Approximate values from a learned model for possibly hypothetical materials

Calculations on Au3 Ga1 (space group Pm-3m) with ML-r2SCAN meta-GGA yield a reflectance (dip in reflectance) of 55.5 %.
With ML-r2SCAN meta-GGA, we obtain for the (0001) surface of BaSr2MgGe2O8 (space group P-3m1) (from the bulk band edges) an electron affinity of 0.98 eV.
With ML-r2SCAN meta-GGA, we obtain for Hf1 Sc2 Y1 (space group R-3m) a rms Fermi velocity of 2.30 ×10⁵ m/s.
Calculations on La5GeTe4 (space group I4/m) with ML-r2SCAN+rVV10 yield a Poisson ratio of 0.279.
With ML-r2SCAN meta-GGA, we obtain for tetragonal TaO(PO4) a reflectance below the gap of 0.099.
With ML-r2SCAN+U, we obtain for F3 Ni1 O1 (space group P41) (300 K) a four phonon percent of heat carrying phonons scattering of 16.7.
Calculations on Ga3 Ge2 Zn4 (space group C2/m) with ML-r2SCAN meta-GGA yield a resistivity times mean free path of 13.3 ×10⁻¹⁶ Ω m².
Calculations on CaAg2SnO4 (space group P3) with ML-r2SCAN+rVV10 yield a distance to the next conduction band of 2.98 eV.
Calculations on Ga2 Rh1 Zr6 (space group P6322) with ML-r2SCAN meta-GGA yield a rms Fermi velocity of 2.70 ×10⁵ m/s.
With ML-r2SCAN meta-GGA, we obtain for F6 Fr2 Hg1 Li1 (space group Fm-3m) a unscreened plasma energy of free electrons of 1.07 eV.
With ML-r2SCAN+rVV10 with HSE06 band edges, we obtain for the cubic AlAs (110)/cubic AlAs (111)A heterojunction a conduction offset (film less substrate) of -0.03 eV.
Calculations on Ga4Sb3N (space group P-43m) with ML-r2SCAN+rVV10 yield a mean phonon frequency of 180 cm-1.